# Surrogate-model predictions for materials that may not exist (not first-principles results)

Task: estimate the ML-DFT (r2SCAN) result for NaAlSeS in P42/mnm.
Answer: hole mass 1.20 m_e

Task: estimate the ML-r2SCAN+rVV10 result for Al2 Ge1 Hf1 Se7 V1 in C2/m, #12.
Answer: hole mass 3.03 m_e

Q: What does ML-r2SCAN+rVV10 give for HgBeTe2 in Pna21?
A: The hole mass is 0.52 m_e.

Task: estimate the ML-r2SCAN+rVV10 result for Br6 Na3 Tl1 in P21/c, #14.
Answer: hole mass 3.9 m_e